Estimated by a model fitted to DFT

Calculations on a cubic Rb₃AuO(100)/cubic LaN(100) junction with ML-r2SCAN+rVV10 yield a work of separation of 0.56 J m⁻².
Calculations on a tetragonal Bi₂O₂Te(101)/orthorhombic SrZnO₂(001) junction with ML-r2SCAN+rVV10 yield a work of separation of 0.7 J m⁻².
With ML-r2SCAN+rVV10, we obtain for a pyrochlore Bi₂Ir₂O₇(111)/NaCl-type InTe(111) junction a work of separation of 1.51 J m⁻².
With ML-r2SCAN+rVV10, we obtain for R-3 Mo3Te4(01-12) on F-43m ZnSe(110) (remark: this method failed a lab check: work of separation) a work of separation of 0.32 J m⁻².
Calculations on an orthorhombic SrSn(001)/trigonal BeF₂(10-11) junction with ML-r2SCAN+rVV10 (remark: this method failed a lab check: work of separation) yield a work of separation of 0.69 J m⁻².
With ML-r2SCAN+rVV10, we obtain for Li(110) on NbSi2(11−21) (C40 structure) (remark: this method has passed no lab check, and failed one on pairs that react) a work of separation of 2.16 J m⁻².
Calculations on a cubic FeNi₃(100)/cubic ThN(100) junction with ML-r2SCAN+rVV10 yield a work of separation of 2.97 J m⁻².
Calculations on a CsCl-type ErMg(110)/cubic LiZn(110) junction with ML-r2SCAN+rVV10 yield a work of separation of 1.92 J m⁻².
Calculations on RuAl(110) on B-type pentoxide-type Nb₂O₅(111) with ML-r2SCAN+rVV10 (remark: this method failed a lab check: a work of adhesion's change between two substrates) yield a work of separation of 1.45 J m⁻².
Calculations on F-43m CdS(110) on P3121 BaZnO2(01-12) with ML-r2SCAN+rVV10 yield a work of separation of 1.17 J m⁻².
With ML-r2SCAN+rVV10, we obtain for a hexagonal Hf₅Si₃(10-10)/cubic Ge(110) junction (remark: this method failed a lab check: work of separation) a work of separation of 3.16 J m⁻².
With ML-r2SCAN+rVV10, we obtain for a hexagonal Zr₃Al₃C₅(0001)/trigonal Pr₂O₂S(0001) junction (remark: this method failed a lab check: work of separation) a work of separation of 1.47 J m⁻².
With ML-r2SCAN+rVV10, we obtain for P63/mmc Ti2AlC(0001) on Pm-3n Nb3Te(110) a work of separation of 3.96 J m⁻².
Calculations on a cubic Ar(110)/half-Heusler LiAlGe(110) junction with ML-r2SCAN+rVV10 yield a work of separation of 0.13 J m⁻².
With ML-r2SCAN+rVV10, we obtain for Pm-3m AuZn(110) on I41/amd HfSiO4(110) (remark: this method failed a lab check: work of separation) a work of separation of 0.7 J m⁻².
With ML-r2SCAN+rVV10, we obtain for a body-centered cubic K(100)/orthorhombic La₂TiO₅(001) junction (remark: this method failed a lab check: work of separation) a work of separation of 0.54 J m⁻².
Calculations on a body-centered cubic Na(110)/cubic NaCl(100) junction with ML-r2SCAN+rVV10 (remark: this method failed a lab check: work of separation) yield a work of separation of 0.13 J m⁻².
Calculations on a hexagonal NiAs(10-10)/TiSi₂(021) [Cmcm] junction with ML-r2SCAN+rVV10 yield a work of separation of 2.19 J m⁻².
Calculations on Pnma HfSi(210) on Cmcm ScSi(111) with ML-r2SCAN+rVV10 yield a work of separation of 2.61 J m⁻².
Calculations on a trigonal SnS₂(0001)/cubic BP(110) junction with ML-r2SCAN+rVV10 yield a work of separation of 0.26 J m⁻².
With ML-r2SCAN+rVV10, we obtain for an orthorhombic Cu₂GeTe₃(010)/tetragonal AgInSe₂(101) junction (remark: this method failed a lab check: work of separation) a work of separation of 0.34 J m⁻².
With ML-r2SCAN+rVV10, we obtain for a cubic Ba₃SnO(110)/α-Ta(100) junction a work of separation of 1.27 J m⁻².
With ML-r2SCAN+rVV10, we obtain for a kesterite-type Cu₂ZnSnS₄(100)/orthorhombic FeP₂(101) junction a work of separation of 1.81 J m⁻².
Calculations on a CsCl-type VTc(110)/trigonal HfS₂(0001) junction with ML-r2SCAN+rVV10 (remark: this method failed a lab check: work of separation) yield a work of separation of 1.77 J m⁻².
With ML-r2SCAN+rVV10, we obtain for Fm-3m Co2MnGa(111) on Fm-3m MgO(100) (remark: this method failed a lab check: work of separation) a work of separation of 1.17 J m⁻².
With ML-r2SCAN+rVV10, we obtain for Fm-3m Tl2PtCl6(111) on R-3m Ba3Nb2O8(0001) a work of separation of 0.4 J m⁻².
With ML-r2SCAN+rVV10, we obtain for a t-HfO₂(001)/B1 KI(100) junction a work of separation of 0.41 J m⁻².
Calculations on an α-Th(111)/monoclinic ZnSiO₃(110) junction with ML-r2SCAN+rVV10 (remark: this method failed a lab check: work of separation) yield a work of separation of 2.28 J m⁻².
Calculations on an orthorhombic ScAlN₂(110) [wurtzite (10-10)]/rhombohedral AlF₃(10-14) junction with ML-r2SCAN+rVV10 yield a work of separation of 2.43 J m⁻².
Calculations on a hexagonal AlN(10-10)/hexagonal WSe₂(0001) junction with ML-r2SCAN+rVV10 yield a work of separation of 0.51 J m⁻².
With ML-r2SCAN+rVV10, we obtain for a cubic CsPbCl₃(100)/tetragonal PrOI(001) junction a work of separation of 0.23 J m⁻².
Calculations on Pm-3m Ti3AlC(100) on P-3m1 Ge2As2Te5(0001) with ML-r2SCAN+rVV10 (remark: this method failed a lab check: work of separation) yield a work of separation of 1.82 J m⁻².